Learned estimates of DFT results for real and hypothetical materials:

| formula | space group | theory | estimated energy gap [eV] |
|---|---|---|---|
| O₄₇Se₁₇ | P2/m | ML-r2SCAN meta-GGA | 2.1 |
| orcelite (As₂Ni₅) | - | ML-r2SCAN meta-GGA | 0.0 |